These calculated values have been blurred a little, so none is exact

compound; space group; system; method; remark; result
diamond (C); -; magnesium substituting for carbon paired with a missing carbon atom; approximate HSE06; "Mg_C–v_C(-3) may not be converged; Mg_C–v_C(-4) may not be converged"; transition level above valence band (-3/-4) 4.92 eV
polar orthorhombic HfO2; -; W replacing a Hf atom; approximate HSE06; some electrons of W_Hf(-4) may be the host's own; ε(-3/-4) referenced to the valence band edge 5.57 eV
HfZrO4; Pc; Ta_Hf-H_i pair, an ordered alloy; approximate HSE06; -; 0/-1 ionization level above the VBM 4.13 eV
ZB GaAs; -; O_As-V_Ga complex; approximate HSE06; -; E(0/-1) − E_VBM 0.33 eV
α-Al2O3; -; silicon atom occupying an aluminum site; approximate HSE06; "some electrons of Si_Al(-2) may be the host's own; some electrons of Si_Al(-3) may be the host's own"; ε(-2/-3) referenced to the valence band edge 7.05 eV
HfSiO4; I41/amd; P_Si substitution; approximate HSE06; -; transition level above valence band (+1/-1) 5.82 eV
h-BN; -; nearest-neighbor pair of a H_i interstitial and Si substituting for B; approximate HSE06; -; +2/0 level relative to the VBM 1.3 eV
rutile SnO2; -; In at a Sn site beside In replacing a Sn atom; approximate HSE06; -; +1/0 ionization level above the VBM 0.46 eV
monoclinic Ga2O3; -; S_O-V_Ga complex; approximate HSE06; "S_O–v_Ga(+5) may not be converged; S_O–v_Ga(+3) can rearrange into a lower defect; S_O–v_Ga can rearrange into a lower defect"; transition level above valence band (+5/+3) 1.41 eV
quartz-type GeO2; -; F on O's site next to a vacancy of Ge; approximate HSE06; "F_O–v_Ge(+1) can rearrange into a lower defect; F_O–v_Ge can rearrange into a lower defect"; E(+1/0) − E_VBM 2.89 eV
rhombohedral LaAlO3; R-3c; nearest-neighbor pair of Sr replacing a La atom and substitutional Mg on the Al sublattice; approximate HSE06; -; E(0/-2) − E_VBM 0.8 eV
zinc-blende CdTe; F-43m; nearest-neighbor pair of phosphorus replacing a tellurium atom and phosphorus on the tellurium site; approximate HSE06; a lower state of P_Te–P_Te(+1) may be missing; energy of the +2/+1 transition above the valence band top 0.06 eV
zinc-blende InP; F-43m; phosphorus on the indium site; approximate HSE06; -; ε(+2/+1) referenced to the valence band edge 1.21 eV
4H-SiC; -; complex of P at a Si site and a C_i interstitial; approximate HSE06; -; transition level above valence band (0/-1) 2.53 eV
bixbyite In2O3; -; extra F atom between lattice sites next to the F interstitial; approximate HSE06; "F_i–F_i(+1) can rearrange into a lower defect; F_i–F_i(0) can rearrange into a lower defect; F_i–F_i can rearrange into a lower defect"; +1/0 charge-state transition energy above the VBM -0.21 eV
alpha-quartz SiO2; P3221; As_Si-O_i complex; approximate HSE06; -; 0/-1 level relative to the VBM 3.01 eV
cubic Sc2O3; Ia-3; single Al atom replacing Sc next to one H atom in an interstitial position; approximate HSE06; Al_Sc–H_i(-1) is lower with its parts further apart; +1/-1 thermodynamic level (from VBM) 4 eV
monoclinic ZrO2; P21/c; Ge on Zr's site next to N on O's site; approximate HSE06; "the host may rearrange around Ge_Zr–N_O(+7); Ge_Zr–N_O(+7) may not be converged; Ge_Zr–N_O(+5) has rearranged away from the named sites"; +7/+5 charge-state transition energy above the VBM 0.21 eV
diamond cubic Si; Fd-3m; V_Si defect and the Ge_Si substitutional defect on neighbouring sites; approximate HSE06; the host may rearrange around Ge_Si–v_Si(-2); transition level above valence band (-1/-2) 0.77 eV
bulk 2H-MoS2; -; F_S-F_S complex; approximate HSE06; -; 0/-1 thermodynamic level (from VBM) 1.24 eV
wurtzite AlN; -; C on N's site next to a vacancy of N; approximate HSE06; at or just beyond a band edge in HSE06; -2/-3 level, VBM-referenced 5.8 eV
wurtzite ZnO; -; Li on Zn's site next to a vacancy of Zn; approximate HSE06; Li_Zn–v_Zn(+1) can rearrange into a lower defect; ε(+1/0) above the valence band maximum -0.52 eV
hexagonal La2O3; P-3m1; nearest-neighbour pair of substitutional Hf on the La site and one Hf atom in place of a host La atom; approximate HSE06; -; thermodynamic charge transition level (+2/0) from the valence band 4.39 eV
wurtzite GaN; -; Zn_Ga substitution next to the N vacancy; approximate HSE06; -; energy of the +2/0 transition above the valence band top 0.25 eV